Estimated by a model fitted to DFT

Task: estimate the surrogate r2SCAN+rVV10 result for Y$_{6}$WO$_{12}$(01$\bar{1}$2)/AgScO$_{2}$(01$\bar{1}$2).
Answer: W$_{sep}$ 1.37 J/m²

Task: estimate the surrogate r2SCAN+rVV10 result for Fm-3m Al(110) on I-42d CdGeAs2(100) (remark: this method failed a lab check: work of separation).
Answer: W$_{sep}$ 1.15 J/m²

Q: What does surrogate r2SCAN+rVV10 give for NdCd(100)/HoTl(111)?
A: The W$_{sep}$ is 2.14 J/m².

Q: What does surrogate r2SCAN+rVV10 give for ScSb(100)/MoB$_{2}$(10$\bar{1}$1)?
A: The W$_{sep}$ is 2.58 J/m².

Task: estimate the surrogate r2SCAN+rVV10 result for MgGeO$_{3}$(11$\bar{1}$)/SnSe$_{2}$(0001).
Answer: W$_{sep}$ 0.36 J/m²

Task: estimate the surrogate r2SCAN+rVV10 result for Ca$_{3}$PN(110)/Si$_{3}$Ge(112) [diamond structure (110)].
Answer: W$_{sep}$ 1.26 J/m²

Task: estimate the surrogate r2SCAN+rVV10 result for cubic GeTe(100)/PbBrF(001).
Answer: W$_{sep}$ 0.41 J/m²

Q: What does surrogate r2SCAN+rVV10 give for P-3m1 PtSe2(0001) on R-3m Sb(01-15)?
A: The W$_{sep}$ is 0.28 J/m².